# Surrogate-model predictions for possibly hypothetical materials (not simulated directly)

Ga3Cu in contact with a-HfO2 / ML-r²SCAN (remark: a learned potential made the glass; this method failed a lab check) / metal gate effective work function 3.88 eV
crystalline Ti3WC4 in contact with a-ZrO2 / ML-r²SCAN (remark: a learned potential made the glass; this method failed a lab check) / metal gate effective work function 4.13 eV
Nb3Mo in contact with a-HfO2 / ML-r²SCAN (remark: a learned potential made the glass; this method failed a lab check) / metal gate effective work function 3.76 eV
largely disordered HfLa in contact with a-Al2O3, with 2 interfacial O atoms per nm² / ML-r²SCAN (remark: a learned potential made the glass; this method failed a lab check) / metal gate effective work function 3.19 eV
AlBa in contact with a-ZrO2, with 4.5 interfacial O atoms per nm² / ML-r²SCAN (remark: a learned potential made the glass; this method failed a lab check) / metal gate effective work function 3.50 eV
V3Bi on amorphous HfO2 with 4.5 O/nm² between them / ML-r²SCAN (remark: a learned potential made the glass; this method failed a lab check) / metal gate effective work function 4.13 eV
Cr3Y in contact with a-Al2O3 / ML-r²SCAN (remark: a learned potential made the glass; this method failed a lab check) / metal gate effective work function 3.44 eV
crystalline TaTiN2 in contact with a-SiO2 / ML-r²SCAN (remark: a learned potential made the glass; this method failed a lab check) / metal gate effective work function 4.79 eV
AgIn in contact with a-ZrO2, with 2 interfacial O atoms per nm² / ML-r²SCAN (remark: a learned potential made the glass; this method failed a lab check) / metal gate effective work function 4.47 eV
largely disordered V3Al in contact with a-Al2O3, with 7 interfacial O atoms per nm² / ML-r²SCAN (remark: a learned potential made the glass; this method failed a lab check) / metal gate effective work function 3.96 eV
Ca3W in contact with a-Al2O3 / ML-r²SCAN (remark: a learned potential made the glass; this method failed a lab check) / metal gate effective work function 3.28 eV
NbSi3 in contact with a-SiO2 / ML-r²SCAN (remark: a learned potential made the glass; this method failed a lab check) / metal gate effective work function 4.31 eV
crystalline Ir3Ni in contact with a-Al2O3, with 2 interfacial O atoms per nm² / ML-r²SCAN (remark: a learned potential made the glass; this method failed a lab check) / metal gate effective work function 5.49 eV
Hf3Y on amorphous Al2O3 / ML-r²SCAN (remark: a learned potential made the glass; this method failed a lab check) / metal gate effective work function 3.48 eV
Ru3Cd in contact with a-ZrO2 / ML-r²SCAN (remark: a learned potential made the glass; this method failed a lab check) / metal gate effective work function 4.07 eV
crystalline Ti3TaC4 in contact with a-ZrO2, with 2 interfacial O atoms per nm² / ML-r²SCAN (remark: a learned potential made the glass; this method failed a lab check) / metal gate effective work function 4.00 eV